Estimates from a network trained on simulations (not calculations)

When Cs2CdBaBr6 (P-1) is calculated with ML-r2SCAN+rVV10, the hole effective mass is 2.54 m0. When Al3GaSiS4 (Pbam) is calculated with ML-r2SCAN+rVV10, the hole effective mass is 1.06 m0.